At the ML-PBEsol with spin–orbit coupling level, ScNi4Cd [F-43m] shows a phonon-limited resistivity at 300 K of 13.9 μΩ cm.